1. Cs2TeI6 (Fm-3m): ML-r2SCAN+rVV10 mean electron effective mass 0.3 m_e
2. BaSc$_{2}$F$_{8}$ (C2): ML-r2SCAN+rVV10 mean electron effective mass 13 m_e
3. C9H11ClFTlPd (P-1): ML-r2SCAN+rVV10 mean electron effective mass 4 m_e
4. Fe2NiO3 (Pmmn): ML-r2SCAN+U mean electron effective mass 0.5 m_e